Machine-learning estimates, not calculations

formula  method  remark  result
cubic AcH₂(110)/cubic ZnGa₂O₄(110) interface  ML-r2SCAN+rVV10  this method failed a lab check: work of separation  work of separation (WoS) 2.75 J/m^2
hexagonal NbSe₂(0001)/orthorhombic LaOS(110) interface  ML-r2SCAN+rVV10  this method failed a lab check: work of separation  work of separation (WoS) 0.63 J/m^2
P42/mnm Ti2N(110) on P-3m1 Zr5Te6(10-10)  ML-r2SCAN+rVV10  -  work of separation (WoS) 2.55 J/m^2
P63/mmc Re(0001) on F-43m BeS(100)  ML-r2SCAN+rVV10  this method failed a lab check: work of separation  work of separation (WoS) 1.99 J/m^2
I4/mmm TiGa3(001) on P21/m PbTi3O7(100)  ML-r2SCAN+rVV10  this method failed a lab check: work of separation  work of separation (WoS) 1.51 J/m^2
P6/mmm SrPd5(10-10) on Pm-3m LiTl(100)  ML-r2SCAN+rVV10  -  work of separation (WoS) 2.76 J/m^2
Sr(001) on MoB2(10−14) (rhombohedral MoB2 structure)  ML-r2SCAN+rVV10  this method has passed no lab check, and failed one on pairs that react  interfacial cleavage energy 2.17 J/m^2
cubic CeO₂(110)/perovskite NdRhO₃(100) interface  ML-r2SCAN+rVV10  -  work of separation (WoS) 1.85 J/m^2
Co(0001) on MoB2(01−12) (rhombohedral MoB2 structure)  ML-r2SCAN+rVV10  this method has passed no lab check, and failed one on pairs that react  interfacial cleavage energy 3.74 J/m^2
cubic VH₂(111)/tetragonal MgH₂(100) interface  ML-r2SCAN+rVV10  this method failed a lab check: work of separation  work of separation (WoS) 1.43 J/m^2
Fddd TiGe2(111) on Pnma YCuS2(100)  ML-r2SCAN+rVV10  this method failed a lab check: work of separation  work of separation (WoS) 0.57 J/m^2
chalcopyrite MgGeP₂(100)/orthorhombic Ge₂ON₂(100) interface  ML-r2SCAN+rVV10  -  work of separation (WoS) 2.62 J/m^2
Pnma MgB4(001) on Pnma BaCu2S2(001)  ML-r2SCAN+rVV10  -  work of separation (WoS) 2.19 J/m^2
α-Ta(110)/tetragonal Hf₃Te₂(001) interface  ML-r2SCAN+rVV10  -  work of separation (WoS) 1.76 J/m^2
Cu3Au(111) on YB2(10−11) (aluminium diboride structure)  ML-r2SCAN+rVV10  this method has passed no lab check, and failed one on pairs that react  interfacial cleavage energy 2.8 J/m^2
cementite-type Cr₃C(001)/hexagonal Dy(0001) interface  ML-r2SCAN+rVV10  -  work of separation (WoS) 3.86 J/m^2
cubic AlAs(100)/Ruddlesden-Popper Ba₂ZrS₄(001) interface  ML-r2SCAN+rVV10  -  work of separation (WoS) 0.91 J/m^2
bcc Cs(100)/trigonal MgBe₂N₂(101̄1) interface  ML-r2SCAN+rVV10  this method failed a lab check: work of separation  work of separation (WoS) 0.22 J/m^2
Fd-3m MgCu2(100) on C2/c LiTa3O8(110)  ML-r2SCAN+rVV10  this method failed a lab check: work of separation  work of separation (WoS) 1 J/m^2
Ir(111) deposited on ZrC(001)  ML-r2SCAN+rVV10  this method has passed no lab check, and failed one on pairs that react  interfacial cleavage energy 3.46 J/m^2
tetragonal Ni₃P(101)/orthorhombic RuGa₂(010) interface  ML-r2SCAN+rVV10  this method failed a lab check: work of separation  work of separation (WoS) 3.29 J/m^2
orthorhombic Cu₃Sn(100)/monoclinic ZnV₂O₆(201) interface  ML-r2SCAN+rVV10  this method failed a lab check: work of separation  work of separation (WoS) 0.77 J/m^2
hexagonal Pd₂Si(101̄0)/monoclinic ScNbO₄(111̄) interface  ML-r2SCAN+rVV10  this method failed a lab check: work of separation  work of separation (WoS) 1.39 J/m^2
hexagonal Ru₇B₃(0001)/B2 PrMg(100) interface  ML-r2SCAN+rVV10  -  work of separation (WoS) 4.14 J/m^2
I-42m Cu2ZnGeSe4(001) on P4/nmm WO3(001)  ML-r2SCAN+rVV10  -  work of separation (WoS) 0.54 J/m^2
Pnma Ni2Ge(001) on F-43m LiAlGe(110)  ML-r2SCAN+rVV10  this method failed a lab check: work of separation  work of separation (WoS) 2.44 J/m^2
La(111) on Pd-ended PdCoO2(0001) (delafossite structure)  ML-r2SCAN+rVV10  this method has passed no lab check, and failed one on pairs that react  interfacial cleavage energy 4.56 J/m^2
P63/mmc Ti3Al(10-10) on I41/amd YSi2(001)  ML-r2SCAN+rVV10  -  work of separation (WoS) 3.51 J/m^2
I4/mmm La2BiO2(103) on Im-3m Na(110)  ML-r2SCAN+rVV10  -  work of separation (WoS) 0.66 J/m^2
α-V₃S(110)/WC-type MoP(101̄0) interface  ML-r2SCAN+rVV10  -  work of separation (WoS) 3.58 J/m^2
TaN(101̄1) [P6̄2m]/bcc Na(110) interface  ML-r2SCAN+rVV10  -  work of separation (WoS) 1.28 J/m^2
I4/mmm TaNi2(112) on F-43m GaN(110)  ML-r2SCAN+rVV10  this method failed a lab check: work of separation  work of separation (WoS) 3.69 J/m^2